Please note that all values here are machine-learned estimates of the indicated method's results, not actual calculations or measurements. Some random noise has been added.

The ML-HSE06 prediction for the defect binding energy (pair and separate parts all uncharged, positive means bound) of a single Mo atom replacing Ti in the first coordination shell of one Cu atom in place of a host Ti atom in rutile TiO2 is 1.6 eV.
The pair binding energy for a complex of an extra F atom between lattice sites and substitutional Cr on the Si site at nearest-neighbour separation in SiGe (remark: all defects neutral), according to ML-HSE06, is about 1.4 eV.
Within the ML-HSE06 approximation, the association energy (energy released on pairing, with all species neutral) for the nearest-neighbour pair of Ni at a site normally held by Si and vanadium on a host lattice site in Si takes the value 1.9 eV.
Evaluating the bulk-to-interface transfer energy (dopant energy at the best interface site minus that in the semiconductor) for the Al-on-Si substitution at the TiAl3/Si(001) interface (remark: an idealized interface) with ML-r2SCAN gives -1.4 eV.
For Au(001) bonded to lithium niobate-type LiTaO3(10-10) with Mg impurities at 1.4e15 cm⁻² in between (remark: not checked against measurements), we find the ML-r2SCAN relaxed work of separation to be 0.36 J/m².
The best-site segregation energy (interface minus semiconductor interior) obtained with ML-r2SCAN for Cu at an interstitial site placed at the Pt3Ga (relaxed from COD 1523390)-on-Si(001) interface (remark: an idealized interface) is about -1.87 eV.
The table lists the ML-HSE06 neutral-pair binding energy for a vacancy on the W sublattice in the first coordination shell of Be on the W sublattice in monolayer WS2 as 1.0 eV.
Turning to the Mn_i defect at the interface of Lu (hcp) on Si(110) (remark: an idealized interface), the ML-r2SCAN minimum segregation energy (interface minus semiconductor interior, at the most favourable site) amounts to -2.08 eV.
In ML-HSE06, the binding energy (separated minus paired, all defects neutral) associated with Si3N4 containing O at an interstitial site and interstitial Cr as nearest neighbours is 5.25 eV.
For a system consisting of As on the O sublattice paired with C on the La sublattice at nearest-neighbour distance in hexagonal La2O3, the ML-HSE06 defect-pair binding energy (all species neutral, positive for attraction) is 2.7 eV.
Next is interstitial Zn as a nearest neighbour of one Ta atom in place of a host Si atom in SiGe, where ML-HSE06 puts the neutral-pair binding energy (positive when the pair is more stable than its separate neutral parts) at 2.8 eV.
For an interstitial Ta atom and S occupying one Te site in adjacent positions in the zinc-blende CdTe lattice, we find the ML-HSE06 association energy (energy released on pairing, with all species neutral) to be 0.8 eV.
Evaluating the relaxed work of separation (impurity left on the energetically preferred surface) for a film of Rh(111) on Al2O3(0001) (corundum structure) with 1.0e15 B atoms per square centimetre at the interface (remark: this method failed a lab check: a work of adhesion's change between two substrates) with ML-r2SCAN+rVV10 gives about 1.7 J/m2.
The ML-r2SCAN value of the segregation energy (minimum dopant energy over interface sites minus its energy within the semiconductor) for a single Sn atom replacing Si at the Be5Au/Si(110) interface (remark: an idealized interface) is -0.4 eV.
Result for a defect pair in germanium with interstitial Hf next to Zn on a host lattice site, ML-HSE06 level, binding energy (cost of moving the two defects far apart, all species neutral): 2.0 eV.
